Estimates from a network trained on simulations for real and hypothetical materials.

Calculations on LaVS3 (R-3c) with ML-PBEsol+U yield a band center of the strongest IR absorption of 217 cm^-1.